Crystal  Space group  System  Method  Remark  Result
hexagonal Ir₃O₁₂Sr₅ (101̄0) surface  P6̄2m, no. 189  -  ML-RPBE  -  adsorption energy of O by RPBE 2.2 eV
monoclinic Bi₄Pt₃Te₂Zn₂Zr₁₂  Pm, no. 6  -  ML-r2SCAN  -  plasma frequency 2.1 eV
tetragonal AlBe₃CuHg₃Te₈  P4̄, no. 81  temp. 300 K  ML-r2SCAN+rVV10  -  isotopically pure lattice thermal conductivity 1.7 W/(m K)
triclinic Br₂₄C₈F₁₂O₉S₁₆  P1̄, no. 2  -  ML-r2SCAN+rVV10  -  mean electron effective mass 11 m_e
Ca5I8  C2/m  -  ML-r2SCAN  -  mean linear thermal expansion at 300 K 23 ppm/K
SrMnLaSe3  R3m  -  ML-HSE06  -  predicted band gap 0.1 eV
Na(110)/SrO(110) interface  -  -  ML-r2SCAN+rVV10 with HSE06 band edges  -  electron barrier 1.0 eV
SiO₂/PbHf interface  -  -  ML-r2SCAN  a learned potential made the glass; this method failed a lab check  effective work function 4.2 eV
bcc tantalum  -  dilute Ru impurity  ML-r2SCAN  -  heat of solution from its element -1.3 eV
rhombohedral AmLaO₄  R3̄m, no. 166  -  ML-r2SCAN  -  bulk modulus 161 GPa
trigonal BaFe₄O₈Ra  P3̄1m, no. 162  -  ML-r2SCAN+U  -  bulk modulus 88 GPa
tetragonal Al₃Ir₄ (107) surface  I4/mmm, no. 139  -  ML-r2SCAN  -  work function 5.1 eV
triclinic Bi₇O₂₄Sn₆Y  P1, no. 1  -  ML-r2SCAN  -  shear modulus 64 GPa
monoclinic Bi₄Ca₂HfY  P2/m, no. 10  -  ML-r2SCAN  -  shear modulus 25 GPa
perovskite ErGaO₃  -  -  ML-B3LYP  without LO-TO splitting  highest zone-center phonon frequency 684 cm-1
monoclinic Mn₉O₂₈Sm₇  Pm, no. 6  -  ML-r2SCAN+U and HSE06  -  static dielectric constant 21
K6SbAs3O  P213  neutral K vacancy, K-rich  ML-r2SCAN+rVV10  -  formation energy 1.7 eV
rhombohedral AsFe₃Se₇ (112̄0) surface  R3, no. 146  -  ML-r2SCAN  -  adsorption energy of NH3 by r2SCAN -1.0 eV
CaYPd2  Fm-3m  -  ML-r2SCAN+rVV10  -  bulk modulus 81 GPa
monoclinic Cu₅Hf₃Li₄S₁₁Tl  P2₁/c, no. 14  -  ML-HSEsol  -  predicted band gap 1.9 eV
hexagonal MgPRh  P6̄2m, no. 189  -  ML-r2SCAN  -  predicted band gap 0.0 eV
monoclinic Ag₉Ga₄Mg₅Sr (312) surface  C2/m, no. 12  -  ML-r2SCAN  -  surface energy 0.9 J/m2
Ca in Ru at 900 K  -  -  ML-r2SCAN  -  free energy of segregation to grain boundaries -1.1 eV
amorphous Ti38Ba37Si13Ta12 oxide  -  -  ML-r2SCAN+rVV10  a learned potential made the glass  density 4.9 g/cm³